A fitted model's guesses for real and hypothetical materials

With ML-r2SCAN+rVV10, we obtain for double-layer Nb2CuS4 (remark: this method failed a lab check) a work of separation of 0.404 J/m2. Calculations on CsBa3Mg7Al9BN17 (#5) with ML-HSE06 hybrid DFT yield an estimated energy band gap of 3.43 eV. Calculations on a neutral vacancy on the Mn sublattice (V_Mn) in MnCo2PtAl4 (#166) (Mn-rich) with ML-r2SCAN meta-GGA yield a defect formation energy of -0.10 eV. Calculations on RuAl(110) on a ThO2(111) substrate with ML-r2SCAN+rVV10 (remark: this method failed a lab check) yield a work of separation of 1.33 J/m2. Calculations on TiN(001) on TiAl-ended Ti3AlN(001) (antiperovskite structure) with ML-r2SCAN+rVV10 (remark: this method failed a lab check) yield a work of separation of 2.16 J/m2. With ML-r2SCAN meta-GGA, we obtain for Mg3ZrO5 (#7) a total (electronic + ionic) dielectric constant of 19.8. Calculations on a (311) slab of Y4Fe6SiAs6Pd5 (#22) with an ML model of the study of adsorption in HSE06 (starting from r2SCAN's structures) yield a H adsorption energy (HSE06) of -0.65 eV. With ML-r2SCAN with HSE06 band edges, we obtain for Si(100) contacted by Ti3Ir (remark: this method failed a lab check) an n-type barrier height of 0.30 eV. With ML-r2SCAN meta-GGA, we obtain for Ru3Ta on amorphous HfO2 (remark: a learned potential made the glass) an unrelaxed W_sep of 2.42 J/m2. With ML-RPBE, we obtain for a (100) slab of Ti4Ge3O14 (#65) an O adsorption energy (RPBE) of 3.60 eV. Calculations on SrCaSbH (P4/nmm) with ML-r2SCAN meta-GGA yield an average electron effective mass of 0.43 m_0. Calculations on the HfO2/PtRh interface, interfacial oxygen 2 nm⁻² with ML-r2SCAN meta-GGA (remark: a learned potential made the glass; this method failed a lab check) yield a gate electrode EWF of 5.35 eV.